These notes report only estimates from a machine-learned model of what the named methods would give, not calculations or measurements. Some random noise has been added.

Density functional theory with estimated r2SCAN meta-GGA puts the segregation energy per dopant atom for one O atom in an interstitial position at the interface between amorphous Ta0.8B0.2O2.3 and Si3Ge(001) (remark: an idealized interface; a learned potential made the glass) at -1.2 eV.
The estimated r2SCAN meta-GGA result for the segregation energy (negative when the best interface site is more stable than a site inside the semiconductor) of one Co atom in an interstitial position at the Ni3Sb/Si(111) interface (remark: an idealized interface) is -2.12 eV.
Estimated binding energy (positive if they attract) (between neutral defects) for P on Si's site next to interstitial Na in diamond cubic Si (Fd-3m) (estimated HSE06 hybrid DFT): 0.5 eV.
With exchange and correlation described by estimated r2SCAN+rVV10, the relaxed work of separation (impurity left on the energetically preferred surface) for the interface between Ta(110) and MoSi2(001) (molybdenum disilicide structure) containing S at 10.9 atoms per nm² (remark: this method has passed no lab check, and failed one on pairs that react) is 1.3 J/m^2.
